These calculated values have been blurred a little, so none is exact

{"compound": "α-quartz SiO2", "system": "complex of a N_O substitution and substitutional Zr on the Si sublattice", "method": "approximate HSE06", "complex binding energy for total charge -1 [eV]": -0.09}
{"compound": "cubic BN", "system": "C on B's site next to S on N's site", "method": "approximate HSE06", "remark": "C_B–S_N can rearrange into a lower defect", "energy lowering upon pairing, C_B(+1) + S_N(+1) → C_B–S_N(+2) [eV]": -0.45}
{"compound": "baddeleyite (ZrO2)", "system": "strontium replacing a zirconium atom next to a fluorine interstitial", "method": "approximate HSE06", "remark": "Sr_Zr–F_i can rearrange into a lower defect; F_i can rearrange into a lower defect", "binding energy (attraction positive) for Sr_Zr(-2) + F_i(-1) → Sr_Zr–F_i(-3) [eV]": 0.54}
{"compound": "4H-SiC", "system": "S_C-C_i pair", "method": "approximate HSE06", "remark": "S_C–C_i(+3) is lower with its parts further apart; the host may rearrange around S_C–C_i(+3)", "complex binding energy, S_C(+2) + C_i(+1) → S_C–C_i(+3) [eV]": -1.94}
{"compound": "wurtzite GaN", "system": "B atom occupying a Ga site", "method": "approximate HSE06", "ε(+1/0) above the valence band maximum [eV]": 0.44}
{"compound": "bixbyite In2O3", "system": "V_O-H_i complex", "method": "approximate HSE06", "energy gain upon v_O(+2) + H_i(+1) → v_O–H_i(+3) [eV]": -0.96}
{"compound": "polar orthorhombic HfO2", "space_group": "Pca21", "system": "Mg on the Hf site next to Sc on the Hf site", "method": "approximate HSE06", "remark": "the host may rearrange around Mg_Hf–Sc_Hf(+1); the host may rearrange around Mg_Hf(+1); the host may rearrange around Sc_Hf(+1)", "equilibrium binding energy at the host's own trapped hole's level [eV]": 0.62}
{"compound": "HfSiO4", "space_group": "I41/amd", "system": "F_O-V_Hf complex", "method": "approximate HSE06", "binding energy (positive if they attract) (between neutral defects) [eV]": 6.33}
{"compound": "wurtzite AlN", "space_group": "P63mc", "system": "Fe on Al's site", "method": "approximate HSE06", "position of the +1/0 level above the VBM [eV]": 0.19}
{"compound": "HfZrO4", "space_group": "Pc", "system": "C_O-F_O complex, an ordered alloy", "method": "approximate HSE06", "complex binding energy for total charge -2 [eV]": 0.34}
{"compound": "Si2N2O", "space_group": "Cmc21", "system": "-1 state of the B interstitial, orthorhombic", "method": "approximate HSE06", "hopping barrier for long-range diffusion (within the (0 0 1) plane) [eV]": 2.79}
{"compound": "β-Ga2O3", "space_group": "C2/m", "system": "Be on Ga's site next to interstitial Ga", "method": "approximate HSE06", "remark": "Be_Ga–Ga_i(+2) has rearranged away from the named sites", "binding energy (positive if they attract) (Fermi level at the conduction band's bottom) [eV]": 2.12}
{"compound": "CuAu-type InGaAs2", "system": "Zn_Ga substitutional defect and one Te atom in place of a host As atom on neighbouring sites, an ordered alloy", "method": "approximate HSE06", "complex binding energy with E_F at mid-gap [eV]": 0.19}
{"compound": "diamond cubic Si", "system": "Ga_Si-Ni_i complex", "method": "approximate HSE06", "binding energy (attraction positive) for Ga_Si(-1) + Ni_i(0) + h⁺ → Ga_Si–Ni_i(0) [eV]": 0.52}
{"compound": "diamond (C)", "system": "Be_C substitution beside substitutional B on the C sublattice", "method": "approximate HSE06", "0/-1 thermodynamic level below the CBM [eV]": 4.02}
{"compound": "wurtzite BeO", "space_group": "P63mc", "system": "complex of boron on the beryllium site and boron at a beryllium site", "method": "approximate HSE06", "0/-1 level, VBM-referenced [eV]": 7.56}
{"compound": "theta-Al2O3", "space_group": "C2/m", "system": "H interstitial immediately neighbouring substitutional Mg on the Al site", "method": "approximate HSE06", "binding energy (positive if they attract) (Fermi level at the conduction band's bottom) [eV]": -0.34}
{"compound": "SrTiO3", "system": "+1 state of O-site N with an adjacent O vacancy, tetragonal", "method": "approximate r2SCAN", "remark": "The test that the top is a first-order saddle didn't settle", "kinetic barrier to long-range diffusion (in all three dimensions) [eV]": 1.67}
{"compound": "zinc-blende GaAs", "system": "complex of substitutional Sn on the Ga sublattice and the As vacancy", "method": "approximate HSE06", "remark": "Sn_Ga–v_As can rearrange into a lower defect; v_As can rearrange into a lower defect", "binding energy for all-neutral constituents [eV]": 1.74}
{"compound": "bulk 2H-MoS2", "system": "V_S-V_S pair", "method": "approximate HSE06", "remark": "v_S–v_S(-3) has its parts in two layers; v_S–v_S(-4) has its parts in two layers; v_S–v_S(-4) may not be converged; at or just beyond a band edge in HSE06", "location of ε(-3/-4) above the valence band edge [eV]": 2.34}
{"compound": "CdTe", "system": "+1 state of Mo in interstitial configuration, zinc-blende, unpaired electrons: 5", "method": "approximate r2SCAN", "activation energy for migration (in all three dimensions) [eV]": 0.31}
{"compound": "zinc-blende ZnSe", "system": "Cl on Se's site next to N on Se's site", "method": "approximate HSE06", "neutral complex dissociation energy [eV]": 2.79}
{"compound": "germanium", "system": "Bi on Ge's site next to In on Ge's site", "method": "approximate HSE06", "binding energy (positive if they attract) (Fermi level at mid-gap) [eV]": 0.29}
{"compound": "zinc-blende AlAs", "system": "V_Al-V_As complex", "method": "approximate HSE06", "remark": "v_Al can rearrange into a lower defect", "energy gain upon v_Al(-1) + v_As(+1) → v_Al–v_As(0) [eV]": 2.27}
{"compound": "zinc-blende BAs", "system": "hydrogen interstitial", "method": "approximate HSE06", "transition level above valence band (+1/0) [eV]": 0.9}
{"compound": "SnO2", "system": "Zn atom at an interstitial site with charge +2, rutile", "method": "approximate r2SCAN", "remark": "The lowest form's or the saddle's largest moves, in the smaller cell and then in HSE06, add up to over 0.8 Å, so HSE06's value is less sure", "migration enthalpy (along [0 0 1]) [eV]": 0.04}
{"compound": "B4 ZnO", "system": "S on O's site next to a vacancy of Zn", "method": "approximate HSE06", "remark": "S_O–v_Zn can rearrange into a lower defect", "binding energy (Fermi level at mid-gap) [eV]": 1.53}
{"compound": "β-Si3N4", "space_group": "P63/m", "system": "one H atom in an interstitial position and substitutional Ge on the Si site on neighbouring sites", "method": "approximate HSE06", "energy lowering upon pairing, Ge_Si(0) + H_i(+1) → Ge_Si–H_i(+1) [eV]": -0.01}
{"compound": "bulk 2H-WS2", "system": "S monovacancy paired with the C_S substitutional defect at nearest-neighbour distance", "method": "approximate HSE06", "binding energy evaluated at mid-gap [eV]": 1.31}
{"compound": "scandium(III) oxide (Sc2O3)", "space_group": "Ia-3, cubic", "system": "interstitial vanadium diffusion, bixbyite, +2 charge state, unpaired electrons: 3", "method": "approximate DFT (r2SCAN)", "migration barrier (in all three dimensions) [eV]": 2.25}
{"compound": "zinc-blende GaP", "system": "substitutional Cd on the Ga site and the H_i defect on neighbouring sites", "method": "approximate HSE06", "binding energy associated with Cd_Ga(-1) + H_i(-1) → Cd_Ga–H_i(-2) [eV]": -0.45}